At the ML-r2SCAN+rVV10 level, PaF₄Cl (I4/m) shows a VB1–VB2 splitting of 0.066 eV.
At the ML-r²SCAN level, BaCe2BeO5 (P21/c) shows a VB1–VB2 splitting of 0.001 eV.
According to ML-r2SCAN+rVV10, Ag₆TaVS₈ (P4̄m2) has a VB1–VB2 splitting of 0.004 eV.
At the ML-r2SCAN+rVV10 level, C₁₁H₁₅Br₃O₇ (P1̄) shows a VB1–VB2 splitting of 0.011 eV.
At the ML-r2SCAN+rVV10 level, LiAgSiS₃ (Cc) shows a VB1–VB2 splitting of 0.166 eV.
At the ML-r²SCAN level, Ba₃InGa₉O₁₈ (P6₃/m) shows a VB1–VB2 splitting of 0.002 eV.
According to ML-r2SCAN+rVV10, MgSb (P2₁/c) has a VB1–VB2 splitting of 0.008 eV.
At the ML-r2SCAN+rVV10 level, Rb₃PaTe₄ (Cmmm) shows a VB1–VB2 splitting of 0.275 eV.
At the ML-r2SCAN+rVV10 level, NaBa₂LaSe₄ (P1) shows a VB1–VB2 splitting of 0.012 eV.
According to ML-r2SCAN+rVV10, CsNbOCl₄ (C2) has a VB1–VB2 splitting of 0.028 eV.
According to ML-r²SCAN, NaCeAgS3 (P21/m) has a VB1–VB2 splitting of 0.060 eV.
According to ML-r²SCAN, Ca4SnS5 (I4) has a VB1–VB2 splitting of 1.883 eV.
According to ML-r²SCAN, Rb₃PaF₈ (I4/mmm) has a VB1–VB2 splitting of 0.000 eV.
According to ML-r²SCAN, rubidium metaborate (R3̄c) has a VB1–VB2 splitting of 0.000 eV.
At the ML-r2SCAN+rVV10 level, VH₃₀C₂₁N₂O₁₂ (Cc) shows a VB1–VB2 splitting of 0.133 eV.
According to ML-r²SCAN, NdLuHfNi2F14 (I4/mmm) has a VB1–VB2 splitting of 0.004 eV.
According to ML-r²SCAN, BePdW₂O₈ (P4₂/m) has a VB1–VB2 splitting of 0.003 eV.
According to ML-r2SCAN+rVV10, C₁₃H₁₄N₂O₆Te (P1̄) has a VB1–VB2 splitting of 0.150 eV.
According to ML-r2SCAN+rVV10, MgCoS2 (R3m) has a VB1–VB2 splitting of 0.035 eV.
According to ML-r²SCAN, La₂CuYS₅ (Pnma) has a VB1–VB2 splitting of 0.010 eV.
At the ML-r²SCAN level, Ba4Sr4Sn3Ge (P1) shows a VB1–VB2 splitting of 0.014 eV.
According to ML-r2SCAN+rVV10, Mg3Al2As4 (P-3m1) has a VB1–VB2 splitting of 0.096 eV.
According to ML-r²SCAN, BaYCl5 (C2/c) has a VB1–VB2 splitting of 0.072 eV.
At the ML-r²SCAN level, LiCeAgS3 (P21/m) shows a VB1–VB2 splitting of 0.072 eV.